Learned estimates of DFT results for real and hypothetical materials:

La4Ga5 (P63/mcm)
functional: ML-r2SCAN
average volume per atom: 25.7 Å^3/atom

Ba3Mg20Sc2Cu20 (Cc)
functional: ML-r2SCAN
reflectivity at 450 nm: 61.9 %